ML-r²SCAN+SOC gives BeIn₂S₄ (I-42m) a conduction-band spin-splitting constant α of 0.071 eV Å.